# Properties predicted by machine learning for materials that may not exist

When CaY2TiO6 (P21/c) (at 300 K) is calculated with ML-r2SCAN, the median relaxation time of heat-carrying phonons is 6.0 ps.